Estimates from a network trained on simulations (not first-principles results)

1. Al$_{2}$InSb$_{3}$ (No. 9): ML-r²SCAN clamped-ion permittivity ε$_{∞}$ computed with the r2SCAN functional 11.3
2. Cu$_{20}$CrO$_{40}$As$_{7}$ (No. 1): ML-r²SCAN+U and HSE06 optical dielectric constant 4.15
3. YGa4N5 (Cmc21): ML-r²SCANh optical dielectric constant 5.56
4. GaSnO3 (R-3): ML-HSE06, on the structure from r²SCAN+U optical dielectric constant 4.03
5. Y$_{3}$AsTe$_{3}$ (No. 214): ML-r²SCAN clamped-ion permittivity ε$_{∞}$ computed with the r2SCAN functional 9.8
6. PtYNbO6 (P42nm): ML-r²SCAN optical dielectric constant 6.21
7. Ba8V7O22 (C2/m): ML-HSE optical dielectric constant 4.33
8. LuBiAl$_{15}$C$_{11}$N$_{15}$H$_{26}$Te$_{3}$ (No. 1): ML-r²SCAN clamped-ion permittivity ε$_{∞}$ computed with the r2SCAN functional 3.88
9. NbO(PO4) (P4/n): ML-HSE optical dielectric constant 3.61
10. SiSe$_{5}$ (No. 12): ML-r²SCAN and r²SCAN+rVV10 optical dielectric constant 10.4
11. monazite-type VPrO$_{4}$: ML-HSE optical dielectric constant 3.95
12. TaSbO$_{4}$ (No. 52): ML-B3LYP optical dielectric constant 4.88
13. AlIn$_{2}$Ag$_{3}$Se$_{6}$ (No. 82): ML-r²SCAN optical dielectric constant 7.39
14. MgTh4(PS4)6 (C2): ML-r²SCAN clamped-ion permittivity ε$_{∞}$ computed with the r2SCAN functional 5.21
15. TlTe$_{3}$ (No. 5): ML-r²SCAN and r²SCAN+rVV10 optical dielectric constant 21.0
16. GaScCaO$_{4}$ (No. 62): ML-r²SCAN optical dielectric constant 3.69
17. AuPtSc$_{2}$SiSb (No. 160): ML-r²SCAN clamped-ion permittivity ε$_{∞}$ computed with the r2SCAN functional 17.4
18. Hf$_{4}$Lu$_{2}$BaS$_{12}$ (No. 63): ML-HSE optical dielectric constant 5.84
19. ZnV$_{3}$O$_{13}$P$_{3}$ (No. 11): ML-HSE optical dielectric constant 3.35
20. C$_{2}$H$_{6}$AlF$_{4}$N$_{5}$ (No. 43): ML-r²SCAN clamped-ion permittivity ε$_{∞}$ computed with the r2SCAN functional 2.28
21. ZrLa$_{2}$O$_{5}$ (No. 14): ML-r²SCAN optical dielectric constant 4.44
22. RuPdMn$_{2}$O$_{8}$ (No. 11): ML-HSE optical dielectric constant 9.6
23. C$_{21}$H$_{12}$OS$_{2}$ (No. 13): ML-HSE optical dielectric constant 3.80
24. InFeO$_{3}$ (No. 147): ML-r²SCAN clamped-ion permittivity ε$_{∞}$ computed with the r2SCAN functional 5.43